Estimated by a model fitted to DFT

HfO2 (space group Pca21), nearest-neighbour configuration of substitutional Ti on the Hf site and Ni occupying one Hf site by surrogate HSE06 → binding energy (attraction positive) for Ni_Hf(-3) + Ti_Hf(-1) → Ni_Hf–Ti_Hf(-4) -0.14 eV
zinc-blende GaAs, Na on Ga's site next to Sr on Ga's site by surrogate HSE06 → complex binding energy, Na_Ga(0) + Sr_Ga(0) → Na_Ga–Sr_Ga(0) 0.65 eV
wurtzite AlN, Ta on the Al sublattice directly beside the Ti-on-Al substitution by ML-HSE06 (remark: shallow levels aren't counted) → (+2/+1) level measured from the valence band maximum 3.21 eV
orthorhombic Si2N2O, complex of substitutional Ag on the Si site and the C_N substitutional defect at nearest-neighbour separation by estimated HSE06 → complex binding energy, Ag_Si(+1) + C_N(0) → Ag_Si–C_N(+1) 1.73 eV
zinc-blende AlAs, Te atom occupying an As site paired with Zr in place of one Al atom by estimated HSE06 → binding energy of the pair in charge state +2 -0.31 eV
alpha-Al2O3 (space group R-3c), C occupying one O site directly beside interstitial Cu by ML-estimated HSE06 (remark: shallow levels aren't counted) → +7/+6 level, VBM-referenced 0.35 eV
monoclinic Ga2O3, complex of a Si_Ga substitution and a Li interstitial by ML-HSE06 → binding energy for Si_Ga(+1) + Li_i(+1) → Si_Ga–Li_i(+2) -0.36 eV
BN, interstitial Au atom, q = -1, zinc-blende by estimated r2SCAN → kinetic barrier to long-range diffusion 2.8 eV